Surrogate-model predictions

formula	method	remark	interfacial work of separation [J m⁻²]
film of orthorhombic TlF(100) on chalcopyrite CuBS₂(101)	estimated r2SCAN+rVV10	-	0.43
film of hexagonal PdTe(101̄0) on cation-ordered rock-salt Li₃NbO₄(110)	estimated r2SCAN+rVV10	this method failed a lab check: work of separation	0.34
film of cubic BaSnO₃(110) on rhombohedral KLaS₂(101̄4)	estimated r2SCAN+rVV10	-	0.88
film of orthorhombic Ir₃Si₄(100) on D022 NbGa₃(101)	estimated r2SCAN+rVV10	-	3.17
film of cubic SrZrO₃(110) on hexagonal ZnO(112̄0)	estimated r2SCAN+rVV10	-	1.65
Au(111) in contact with RuB₂(110)	estimated r2SCAN+rVV10	this method has passed no lab check, and failed one on pairs that react	2.53
film of tetragonal MnIr(112) on cubic KCl(100)	estimated r2SCAN+rVV10	this method failed a lab check: work of separation	0.63
film of tetragonal Ta₄N₅(100) on hexagonal NiAs(101̄1)	estimated r2SCAN+rVV10	-	2.33
film of monoclinic CoGe(001) on cubic YMg(100)	estimated r2SCAN+rVV10	-	3.74
film of hcp Os(0001) on B2 ErMg(111)	estimated r2SCAN+rVV10	-	3.63
R-3 CaSnF6(01-12) on F-43m AlAs(110)	estimated r2SCAN+rVV10	-	0.8
film of cubic Nb₃Al₂C(100) on hcp Os(0001)	estimated r2SCAN+rVV10	-	4.64